ML-r2SCAN+rVV10 predicts that α-Al(100) deposited on orthorhombic CsS(101) (remark: this method failed a lab check) has an interface separation energy of 0.38 J m-2.
ML-r2SCAN+rVV10 gives rhombohedral Al₄C₃(0001) deposited on orthorhombic SrH₂(001), lattice match 2 (remark: this method failed a lab check) an interface separation energy of 0.77 J m-2.
ML-r2SCAN+rVV10 gives tetragonal AlInP₂(100) [zincblende (110)] deposited on tetragonal InGaSb₂(100) [zincblende (110)] (remark: this method failed a lab check) an interface separation energy of 0.93 J m-2.
ML-r2SCAN+rVV10 gives orthorhombic Ag₃Sn(100) deposited on hexagonal YGa₂(101̄1) (remark: this method failed a lab check) an interface separation energy of 1.75 J m-2.
ML-r2SCAN+rVV10 gives cubic V₃Sb(100) deposited on half-Heusler NdPdBi(110) (remark: this method failed a lab check) an interface separation energy of 2.34 J m-2.
ML-r2SCAN+rVV10 predicts that P213 CoSi(110) on F-43m SiC(110) (remark: this method failed a lab check) has an interface separation energy of 3.05 J m-2.
ML-r2SCAN+rVV10 predicts that spinel MgSc₂S₄(100) deposited on tetragonal LaOF(001) (remark: this method failed a lab check) has an interface separation energy of 1.41 J m-2.
ML-r2SCAN+rVV10 gives fcc Pb(100) deposited on η′-Cu₆Sn₅(110) (remark: this method failed a lab check) an interface separation energy of 1.34 J m-2.